Approximate values from a learned model for known or invented materials (not calculations):

Calculations on Cu₃O₁₂S₂Se (P3̄) with ML-HSE06, on the structure from r2SCAN+U yield an electronic permittivity in HSE06 of 3.28.

Calculations on Al₃BC₃ (R3c) with ML-r²SCAN yield a shear modulus of 83 GPa.

With ML-r²SCAN, we obtain for Al₂CaO₆Si (P31m) (remark: without LO-TO splitting) a highest zone-center phonon of 965 cm⁻¹.

With ML-r²SCAN, we obtain for Mg and Y on each other's sites in Y4MgRu5 (P4/mmm) (charge: 0) an energy to exchange two nearby atoms of 0.34 eV.